Values estimated by a neural network for known or invented materials (not first-principles results)

According to ML-r2SCAN+rVV10, Dy₂Ag₁₇Ge₂Bi₂ (P6₃/mmc) has an interband imaginary permittivity ε″ at 5 eV of 5.05.

At the ML-r²SCAN level, Y₂FeNi₂ (P4/mbm) shows an interband imaginary permittivity ε″ at 5 eV of 5.25.